Estimated by a model fitted to DFT

* hafnium trisulfide (001) deposited on strontium fluoride (111): surrogate r²SCAN+rVV10 work of separation 0.3 J m⁻²
* hafnium nitride (100) deposited on RbYS2(11-20): surrogate r²SCAN+rVV10 (remark: this method failed a lab check: work of separation) work of separation 0.8 J m⁻²
* AgMg(110)/molybdenum disilicide (110): surrogate r²SCAN+rVV10 (remark: this method has passed no lab check, and failed one on pairs that react) work of separation 2.2 J m⁻²
* RbLaO2(0001) deposited on monoclinic bismuth vanadate (110): surrogate r²SCAN+rVV10 work of separation 0.5 J m⁻²